Calculated results with some random noise added

According to approximate DFT-HSE06, the (C_{O}–F_{i}) defect complex in monoclinic hafnium(IV) oxide (P2_1/c, #14) (remark: C_O–F_i(+3) can rearrange into a lower defect; C_O–F_i(+1) can rearrange into a lower defect; C_O–F_i can rearrange into a lower defect) has a transition level (+3/+1) below Ec of 2.53 eV.